Estimates, from a fitted model

For each compound: ML-estimated indentation hardness [GPa]; ML-estimated melting temperature T_m [K]; ML-estimated formation enthalpy [eV/atom]; ML-estimated thermal conductivity κ [W/(m K)]; ML-estimated atomic volume [Å³]
CuCs0.15Ag0.85S 0.79 1065 -0.29 0.34 18.84
EuSmAgS3 1.9 1523 -1.85 1.1 23.3
Ti0.8V0.2C 33 3030 -0.88 32 10.19
OsNb2As3 8 1904 -0.52 10 16.64
Nd2Fe2C3 9 1728 -0.35 4.2 14.54
Ca2Ni4Pd3 4.1 1388 -0.33 33 15.79
CoPIr 10 1554 -0.50 13 12.13
TiFeRh 6.7 1585 -0.50 11 13.87
CrMnBeCoNi 5.3 1439 -0.17 13 11.06
Nd0.14Y0.86Ni3 6.3 1547 -0.37 13 14.61
EuMg2Mo 1.6 1045 0.04 10 24.4
Ga1.96Cu0.04S2.95 4.6 1390 -1.02 2.9 21.4
Bi1.35Sb0.5586Ge0.0114Pt 4.9 1074 -0.37 1.9 24.4
Sm2Sn2S7 (Fd-3m, no. 227) 3.7 1401 -1.38 1.1 22.2
Nd0.2Tm0.8Ga3Cu 4.4 1204 -0.50 25 17.47
Ti2Pr2O7 10 1980 -3.62 1.8 12.41
Lu3Si3As2Rh10 7.6 1903 -0.96 15 15.37
P2IrO7 9 1087 -1.89 6.1 12.33
Cr0.4Mo0.6B2 18 2368 -0.39 37 8.27
HfIn2 2.3 1424 -0.27 20 21.8
RbMnS4 1.6 877 -0.82 1.4 26.3
Ni3S3.6Ba0.4 3.5 1366 -0.68 2.7 16.50
Hg0.5Ar0.5 0.62 374 -0.02 7.5 29.3
Mn2O 7.1 1634 -1.16 10 11.64
TiZnCr2C2 7.7 1786 -0.38 10 11.05
ZrCo3 5.4 1611 -0.29 24 13.20
N0.7V0.3C 15 1425 0.00 25 10.19
Sr3Nd7Ag3Te6S9 2.6 1610 -1.81 1.0 27.2
AlBTe (Cmcm) 5.2 1299 -0.28 19 19.68
Cu2HgGe0.2Si0.8Se4 2.2 1109 -0.35 1.0 22.4
Ti0.6Hf0.4C 27 3452 -1.00 35 11.44
NbAg3S4 1.4 1146 -0.52 1.1 25.1